Formula  Symmetry  System  Theory  Remark  Formation energy with Fermi level in mid gap [eV]
KHF₂  I4/mcm  Se at an interstitial site (Seᵢ), in the growth that favours it most  ML-r2SCAN with HSE06 band edges  further charges may be stable  4.28
paralstonite BaCa(CO₃)₂  -  vacant O site (VO), in the growth that favours it most  ML-r2SCAN with HSE06 band edges  further charges may be stable  2.01
SbSiTe₃  R3̄  F-for-Te substitution (FTe), in the growth that favours it most  ML-r2SCAN+rVV10 with HSE06 band edges  further charges may be stable  1.42
BaAgScSe3  P21/m  Zr on Sc's site, in the growth that favours it most  ML-r2SCAN+rVV10 with HSE06 band edges  further charges may be stable  0.43